Q: What does ML-r²SCAN+rVV10 with HSE06 band edges give for Cu(001) on Na2O(110) (antifluorite structure)?
A: The n-type Schottky barrier is 0.8 eV.

Task: estimate the ML-r²SCAN+rVV10 with HSE06 band edges result for Co(0001) on Bi2O3(010) (bismite structure).
Answer: n-type Schottky barrier 1.2 eV

Task: estimate the ML-r²SCAN+rVV10 with HSE06 band edges result for the interface between K (110) and Al2O3 (100) (β-gallia type).
Answer: n-type Schottky barrier 0.9 eV

Q: What does ML-r²SCAN+rVV10 with HSE06 band edges give for the interface between Pd (001) and TiO2 (100) (rutile type)?
A: The n-type Schottky barrier is 0.5 eV.

Q: What does ML-r²SCAN+rVV10 with HSE06 band edges give for the interface between Pt (001) and cuprite-type Cu2O (111)?
A: The n-type Schottky barrier is 1.2 eV.

Q: What does ML-r²SCAN+rVV10 with HSE06 band edges give for the interface between Pb (111) and scheelite-type BaWO4 (101)?
A: The n-type Schottky barrier is 2.7 eV.

Task: estimate the ML-r²SCAN+rVV10 with HSE06 band edges result for K(110) on GeO2(101) (rutile structure).
Answer: n-type Schottky barrier 0.2 eV

Q: What does ML-r²SCAN+rVV10 with HSE06 band edges give for the interface between Sb (0001) and rock salt-type NaCl (001)?
A: The n-type Schottky barrier is 3.5 eV.

Q: What does ML-r²SCAN+rVV10 with HSE06 band edges give for the interface between Fe (110) and fluorite-type BaF2 (111)?
A: The n-type Schottky barrier is 2.9 eV.

Q: What does ML-r²SCAN+rVV10 with HSE06 band edges give for the interface between Bi (0001) and rock salt-type NaCl (001)?
A: The n-type Schottky barrier is 3.2 eV.

Task: estimate the ML-r²SCAN+rVV10 with HSE06 band edges result for the interface between Bi (0001) and Si-ended X1 oxyorthosilicate-type La2SiO5 (010).
Answer: n-type Schottky barrier 2.6 eV

Q: What does ML-r²SCAN+rVV10 with HSE06 band edges give for the interface between Al (111) and wolframite-type InTaO4 (−111)?
A: The n-type Schottky barrier is 1.3 eV.